ML-DFT-r2SCAN predicts that ScCoZn3 (Pm-3m) has an E<sub>f</sub> of -0.2 eV per atom.
ML-DFT-r2SCAN predicts that Al<sub>2</sub>Ge<sub>2</sub>O<sub>5</sub> (Pbcn) has an E<sub>f</sub> of -2.3 eV per atom.
ML-DFT-r2SCAN predicts that TaCoSi (tantalum cobalt silicide) (P2<sub>1</sub>/m) has an E<sub>f</sub> of -0.6 eV per atom.
ML-r2SCAN+rVV10 predicts that ScMgSiP3 (R3m) has an E<sub>f</sub> of -0.7 eV per atom.
ML-DFT-r2SCAN predicts that TiMoN (titanium molybdenum nitride) (P4/nmm) has an E<sub>f</sub> of -1.2 eV per atom.
ML-DFT-r2SCAN gives Ca<sub>2</sub>ScSi<sub>2</sub> (calcium scandium silicide) (P4/mbm) an E<sub>f</sub> of -0.5 eV per atom.
ML-DFT-r2SCAN gives Cu<sub>4</sub>GaP<sub>10</sub> (copper gallium phosphide) (R3m) an E<sub>f</sub> of -0.2 eV per atom.
ML-r2SCAN+rVV10 predicts that InSnS<sub>2</sub> (indium tin sulfide) (R-3m) has an E<sub>f</sub> of -0.5 eV per atom.